Estimated by a model fitted to DFT

* Nb4AlC3(0001) [P6_3/mmc] on titanium disilicide (001) [Fddd]: ML-estimated r²SCAN+rVV10 work of separation 4.35 J/m²
* Pm-3m ZrRh3(111) on F-43m Li2AgSb(100): ML-estimated r²SCAN+rVV10 (remark: this method failed a lab check: work of separation) work of separation 2.25 J/m²
* TiRu(100) [Pm-3m] on platinum dioxide (100) [Pnnm]: ML-estimated r²SCAN+rVV10 (remark: this method failed a lab check: work of separation) work of separation 6.25 J/m²
* yttrium dodecaboride (110) [Fm-3m] on titanium disilicide (010) [Cmcm]: ML-estimated r²SCAN+rVV10 work of separation 3.62 J/m²